At the ML-r2SCAN+rVV10 level, non-crystalline HfTiSiLaOx (Hf:Ti:Si:La = 56:27:11:6) (remark: a learned potential made the glass) shows an E of 126 GPa.
At the ML-r2SCAN+rVV10 level, amorphous Sc oxynitride with 75% N (remark: a learned potential made the glass) shows an E of 148 GPa.
At the ML-r2SCAN+rVV10 level, amorphous In42Ga25B21Ge12 oxide (remark: a learned potential made the glass) shows an E of 94 GPa.
At the ML-r2SCAN+rVV10 level, non-crystalline tellurium titanium oxide (Te0.8Ti0.2O2) (remark: a learned potential made the glass) shows an E of 51.3 GPa.